Machine-learning estimates, not calculations

Q: What does surrogate HSE06 give for N_{Te}-P_{Zn} in zinc telluride in F-43m, No. 216?
A: The pair binding energy (N_{Te}⁻ + P_{Zn}⁻ ⇌ (N_{Te}–P_{Zn})²⁻, energy cost of separating the pair) is 0.08 eV.

Q: What does ML-estimated HSE06 give for Lu_{Hf}-Sn_{Hf} in monoclinic hafnium(IV) oxide?
A: The pair binding energy (Lu_{Hf}⁻ + Sn_{Hf}⁰ ⇌ (Lu_{Hf}–Sn_{Hf})⁻, energy cost of separating the pair) is 0.06 eV.